compound	space group	theory	logarithmic volume derivative of the magnetic moment
orthorhombic Cr₄SiRh₂Au₃	Pnma	ML-DFT-r2SCAN	0.6
cubic TiMoCrMn	F4̄3m	ML-DFT-r2SCAN	5.6
Sc12Ni6Zn	Im-3	ML-DFT-r2SCAN	1.8
orthorhombic Sn₅TaCo₆	Cmmm	ML-DFT-r2SCAN	1.6
triclinic C₂₂H₂₄MnS₄O₈	P1̄	ML-r2SCAN+rVV10	0.0
triclinic C₁₂H₁₀CoN₈	P1̄	ML-r2SCAN+rVV10	0.0
triclinic BaV₂O₄	P1̄	ML-r2SCAN+U	0.2
tetragonal Pt₂Mn₃Ga	P4/mmm	ML-DFT-r2SCAN	0.5
orthorhombic Ti₅Zn₂₁Re₂₄Ir₇Pt₁₄	Pmmn	ML-DFT-r2SCAN	4.5
monoclinic Ca₆Ti₂MoN₄	C2	ML-DFT-r2SCAN	0.4
cubic CuNiCo₄S₈	F4̄3m	ML-DFT-r2SCAN	5.3
tetragonal WCo₅Ga₄	P4/mmm	ML-DFT-r2SCAN	2.8
Gd3Si4	Immm	ML-DFT-r2SCAN	0.1
SrZrMoPbO6	P4mm	ML-r2SCAN+U	0.3
tetragonal AgTi₂Mn₃	P4/mmm	ML-DFT-r2SCAN	1.0
hexagonal Y₆FeGa₂	P6̄2m	ML-DFT-r2SCAN	0.7
tetragonal CrBi₄Ru₂C₆O₈	P4₂/mnm	ML-DFT-r2SCAN	0.3
tetragonal LiVSiO₄	P4₁22	ML-r2SCAN+U	0.2
SrCr2As2	I4/mmm	ML-DFT-r2SCAN	0.6
orthorhombic NiCoRhIr	Pmmm	ML-DFT-r2SCAN	1.0
orthorhombic Ge₄Fe	Amm2	ML-DFT-r2SCAN	3.7
MnTeO2	R-3m	ML-r2SCAN+U	0.2
orthorhombic TiNiB₂	Pnma	ML-DFT-r2SCAN	4.2